A fitted model's guesses for possibly hypothetical materials (not first-principles results).

ML-DFT-r2SCAN run on CoTaO4 (space group I41md), neutral O vacancy, O-rich finished: energy of formation = 3.37 eV